These calculated values have been blurred a little, so none is exact

β-Ga2O3, Li_Ga-N_O pair | approximate HSE06 | energy lowering upon pairing, Li_Ga(0) + N_O(+2) → Li_Ga–N_O(+2): 3.83 eV
diamond (C), complex of an Al_C substitution and oxygen on the carbon site | approximate HSE06 | charge-conserving binding energy for Al_C(0) + O_C(+1) → Al_C–O_C(+1): 4.61 eV
zinc-blende InP [F-43m], S_P-V_P pair | approximate HSE06 (remark: the host may rearrange around S_P–v_P(0)) | binding energy of the complex formed via S_P(+1) + v_P(-1) → S_P–v_P(0): 0.31 eV
wurtzite AlN, Si on Al's site next to a vacancy of N | approximate HSE06 | binding energy of the -3 complex: 2.66 eV
4H-SiC [P63mc], B_Si-F_i pair | approximate HSE06 (remark: B_Si–F_i can rearrange into a lower defect) | binding energy (positive if they attract) (B_Si(-1) + F_i(-1) → B_Si–F_i(-2)): -0.84 eV
germanium, complex of Sb on the Ge site and interstitial F | approximate HSE06 | binding energy of the complex formed via Sb_Ge(+1) + F_i(-1) → Sb_Ge–F_i(0): 0.47 eV
beta-Si3N4 [P63/m], C occupying one N site next to Ge at a site normally held by Si | approximate HSE06 | binding energy evaluated at the valence band's top: -0.07 eV
monoclinic HfO2, Al on Hf's site next to Nb on Hf's site | approximate HSE06 | association energy for Al_Hf(-1) + Nb_Hf(-1) → Al_Hf–Nb_Hf(-2): -0.15 eV
InGaZnO4 [P2/m], one Sn atom in place of a host In atom adjacent to the Ga_Zn substitutional defect, an ordered alloy | approximate HSE06 | E_B (neutral): 0 eV
monoclinic ZrO2, substitutional N on the O sublattice next to a vacancy on the O site | approximate HSE06 | neutral binding energy: 2.93 eV
zinc-blende GaAs, Sn-on-Ga substitution next to interstitial H | approximate HSE06 | binding energy (positive if they attract) (Sn_Ga(+1) + H_i(-1) → Sn_Ga–H_i(0)): 0.44 eV
cubic BN, V_B-H_i complex | approximate HSE06 | binding energy, neutral complex from neutral partners: 7.01 eV
2H-MoS2 [P63/mmc], Cl on the S site next to F at a S site | approximate HSE06 | binding energy in the neutral charge state: 0.19 eV
silicon, Al_Si-Na_i pair | approximate HSE06 | binding energy (positive if they attract) (Fermi level at the valence band's top): 0.77 eV
α-Al2O3, fluorine substituting for oxygen paired with hafnium on the aluminum site | approximate HSE06 | binding energy associated with F_O(+1) + Hf_Al(+1) → F_O–Hf_Al(+2): -0.51 eV
CuAu-I ordered InGaAs2, 1NN complex of interstitial H with a single S atom replacing As, an ordered alloy | approximate HSE06 | binding energy at E_F = the conduction band's bottom: 0.77 eV
zinc-blende GaP, Cd substituting for Ga paired with a vacant P site | approximate HSE06 (remark: v_P can rearrange into a lower defect) | binding energy (positive if they attract) (Cd_Ga(-1) + v_P(+1) → Cd_Ga–v_P(0)): 1.42 eV
α-GaN, Li substituting for Ga adjacent to one S atom in place of a host N atom | approximate HSE06 | binding energy at E_F = the conduction band's bottom: 1.72 eV
zinc-blende ZnS, Ag_Zn-Cl_S pair | approximate HSE06 | binding energy (positive if they attract) (between neutral defects): 3.12 eV
rock-salt MgO, complex of a gallium atom occupying a magnesium site and a scandium atom occupying a magnesium site | approximate HSE06 | binding energy of the complex formed via Ga_Mg(+1) + Sc_Mg(+1) → Ga_Mg–Sc_Mg(+2): -0.64 eV
SiGe, ordered as zinc blende (the real alloy is random), C on Si's site next to P on Si's site | approximate HSE06 (remark: C_Si–P_Si(+1) can rearrange into a lower defect; C_Si(0) can rearrange into a lower defect; P_Si(+1) can rearrange into a lower defect) | binding energy (positive if they attract) (between neutral defects): 0.1 eV
bixbyite Sc2O3, Zr at a Sc site beside an Al atom occupying a Sc site | approximate HSE06 | fixed-charge binding energy for Al_Sc(0) + Zr_Sc(-1) → Al_Sc–Zr_Sc(-1): 0.28 eV
bixbyite In2O3 [Ia-3], W_In substitutional defect in the first coordination shell of Si on the In sublattice | approximate HSE06 | complex binding energy for total charge +4: 0.22 eV
wurtzite ZnO, N on O's site next to S on O's site | approximate HSE06 (remark: N_O–S_O can rearrange into a lower defect; the host may rearrange around N_O(+3)) | binding energy associated with N_O(+3) + S_O(0) → N_O–S_O(+3): 1.09 eV
rutile TiO2, single Ga atom replacing Ti directly beside the Mg-on-Ti substitution | approximate HSE06 (remark: sensitive to the host's soft mode) | binding energy (positive if they attract) (Fermi level at the host's own trapped electron's level): -0.15 eV
Hf0.5Zr0.5O2 in hafnia's polar orthorhombic form, with Hf and Zr in alternate (001) planes, substitutional Mg on the Hf site with an empty O lattice site as its nearest neighbour | approximate HSE06 (remark: the host may rearrange around Mg_Hf(0)) | neutral-state association energy: 6.81 eV
wurtzite BeO [P63mc], V_Be defect directly beside a single Be vacancy | approximate HSE06 (remark: v_Be–v_Be(+2) can rearrange into a lower defect; v_Be–v_Be can rearrange into a lower defect) | binding energy when E_F lies at the valence band's top: -0.37 eV
cubic BAs, As on B's site next to a vacancy of B | approximate HSE06 | binding energy of the pair in charge state -1: 2.81 eV
sinoite (Si2N2O), complex of B on the Si sublattice and one H atom in an interstitial position at nearest-neighbour separation | approximate HSE06 | Fermi-level-dependent binding energy at mid-gap: 1.62 eV
zinc-blende ZnSe [F-43m], first-neighbour pair formed by Cl substituting for Se and the Cl_Se substitutional defect | approximate HSE06 (remark: the host may rearrange around Cl_Se–Cl_Se(0)) | binding energy of the pair in charge state 0: 0.47 eV
α-quartz SiO2 [P3221], 1NN complex of substitutional Ga on the Si site with one Hf atom in place of a host Si atom | approximate HSE06 (remark: Ga_Si–Hf_Si(0) has rearranged away from the named sites) | binding energy (positive if they attract) (Ga_Si(0) + Hf_Si(0) → Ga_Si–Hf_Si(0)): 0.05 eV
rutile SnO2, complex of Ga occupying one Sn site and the In-on-Sn substitution at nearest-neighbour separation | approximate HSE06 (remark: the host may rearrange around Ga_Sn–In_Sn(0)) | binding energy at E_F = the valence band's top: 0.17 eV